Estimated by a model fitted to DFT

Crystal, Space group, Case, Functional, Result
monoclinic HfO2, -, In-on-Hf substitution and the As_Hf substitutional defect side by side, surrogate HSE06, binding energy evaluated at the host's own trapped hole's level 0.12 eV
α-quartz SiO2, -, Be on Si's site next to Re on Si's site, estimated HSE06, binding energy (positive if they attract) (between neutral defects) 5.08 eV
"Hf0.5Zr0.5O2 in hafnia's polar orthorhombic form, with Hf and Zr in alternate (001) planes", -, Ta_Zr-Be_i complex, ML-estimated HSE06, binding energy of the pair in charge state +3 -0.11 eV
"crystalline InGaZnO4, with Ga and Zn ordered in rows", -, complex of a Mg atom occupying a Zn site and Ti replacing an In atom, ML-predicted HSE06, binding energy with the Fermi level at mid-gap 0.04 eV
wurtzite GaN, P63mc, "Be atom occupying a Ga site next to an extra, interstitial Mn atom", ML-estimated HSE06, binding energy (positive if they attract) (Be_Ga(-1) + Mn_i(+1) → Be_Ga–Mn_i(0)) 1.5 eV
4H-SiC, P63mc, C replacing a Si atom next to Hf substituting for Si, surrogate HSE06, complex binding energy with E_F at mid-gap 0.23 eV
α-Al2O3, R-3c, Hf on Al's site next to Li on Al's site, surrogate HSE06, binding energy at E_F = the valence band's top -0.17 eV
wurtzite ZnO, P63mc, In on Zn's site next to interstitial Zn, ML-estimated HSE06, fixed-charge binding energy for In_Zn(+1) + Zn_i(+2) → In_Zn–Zn_i(+3) -1.12 eV
"In0.5Ga0.5As, with In and Ga in alternate (001) planes (the real alloy is mostly random)", -, one Cd atom in place of a host In atom next to substitutional I on the As site, ML-HSE06, binding energy (positive if they attract) (Cd_In(-1) + I_As(+2) → Cd_In–I_As(+1)) 0.72 eV
cubic BN, -, complex of Ta occupying one B site and K at an interstitial site at nearest-neighbour separation, ML-predicted HSE06, binding energy (attraction positive) for Ta_B(+1) + K_i(+1) → Ta_B–K_i(+2) -0.24 eV
diamond cubic Si, Fd-3m, one Zn atom in place of a host Si atom in the first coordination shell of Ba at a site normally held by Si, ML-predicted HSE06, binding energy (positive if they attract) (Ba_Si(0) + Zn_Si(-1) → Ba_Si–Zn_Si(-1)) 2.03 eV
monoclinic ZrO2, -, W at a site normally held by Zr adjacent to substitutional Te on the O site, ML-HSE06, binding energy (positive if they attract) (between neutral defects) 0.7 eV
cubic Y2O3, -, nearest-neighbour configuration of a single Fe interstitial and a single F interstitial, surrogate HSE06, binding energy (positive if they attract) (F_i(-1) + Fe_i(0) → F_i–Fe_i(-1)) 0.25 eV
tetragonal rutile SnO2, -, one Ta atom in place of a host Sn atom as a nearest neighbour of Fe at an interstitial site, ML-HSE06, binding energy (positive if they attract) (Ta_Sn(+1) + Fe_i(+2) → Ta_Sn–Fe_i(+3)) -0.57 eV
bulk 2H-WS2, -, Mo atom occupying a W site next to a S atom at an interstitial site, ML-estimated HSE06, pair binding energy (Mo_W(0) + S_i(-1) → Mo_W–S_i(-1)) 0.16 eV
wurtzite AlN, P63mc, Ba on Al's site next to Ga on Al's site, estimated HSE06, binding energy at E_F = the conduction band's bottom 0.01 eV
zinc-blende ZnSe, -, first-neighbour pair formed by substitutional Sn on the Zn site and interstitial N, ML-estimated HSE06, binding energy (positive if they attract) (Fermi level at mid-gap) 1.31 eV
zinc-blende GaP, -, Se on P's site next to Sr on Ga's site, ML-predicted HSE06, binding energy of the 0 complex 0.63 eV
alpha-SnO, -, Ta atom occupying a Sn site next to Y on the Sn site, estimated HSE06, neutral binding energy -0.16 eV
β-Si3N4, -, complex of a Hf dopant on a Si site and the vanadium interstitial, ML-predicted HSE, binding energy of the complex for Hf_Si′′ + vanadium_i′ → (Hf_Si–vanadium_i)′′′ (positive if bound) 0.56 eV
rhombohedral LaAlO3, -, In in place of one La atom paired with interstitial Mn, estimated HSE06, charge-neutral pair binding energy 0.58 eV
germanium, -, complex of C replacing a Ge atom and Te on the Ge site, surrogate HSE06, "binding energy, neutral complex from neutral partners 0.42 eV"
tetragonal SrTiO3, -, single Lu atom replacing Sr and the Ca_Sr substitutional defect side by side, ML-estimated HSE06, binding energy (positive if they attract) (between neutral defects) -0.17 eV
hexagonal La2O3, -, P_La-Y_La complex, ML-HSE06, pair binding energy (P_La(+2) + Y_La(0) → P_La–Y_La(+2)) 0.32 eV
rutile GeO2, -, Ba on Ge's site next to Si on Ge's site, estimated HSE06, binding energy evaluated at the conduction band's bottom 0.31 eV